Estimates, from a fitted model

For each compound: ML-estimated fundamental band gap [eV]; ML-estimated thermal conductivity [W/(cm K)]; ML-estimated zero-frequency dielectric constant; ML-estimated Young's modulus [GPa]
Tm₂Nb₆Pd₃S₂₁: 0.97, 0.0338, 19.2, 70
CdAsSe₃: 1.77, 0.0091, 20.0, 41
GaSb₀.₉₆As₀.₀₄: 0.66, 0.169, 15.8, 80
As15Cu: 0.81, 0.0357, 20.7, 65
Ba₂Br₀.₅Cl₁.₅O: 4.81, 0.0101, 10.3, 41
In₀.₄₃Sb₁.₅₇Te₀.₃: 0.42, 0.0152, 43.1, 50
Sr₄NbMo₂NO₉: 1.10, 0.0197, 19.9, 170
Sc₃V₀.₁₅Cr₀.₈₅O₆: 2.89, 0.053, 15.1, 220
Na₂Eu₂O₅ (Ima2): 2.86, 0.0301, 13.1, 100
SnSe₀.₇₃S₀.₂₇: 0.92, 0.0114, 31.7, 47
Si5O8: 6.18, 0.135, 4.77, 73
In₀.₁₃Ga₀.₈₇P (F-43m): 2.25, 0.224, 11.3, 130
CrPSe₄: 0.99, 0.0329, 11.3, 44
NaHf₂Br₃O₁₂: 4.86, 0.0134, 10.1, 54
Sc5Se8H (P63mc): 1.35, 0.0204, 18.7, 72
Mg3Bi8Sb2Te18: 0.29, 0.0079, 109, 50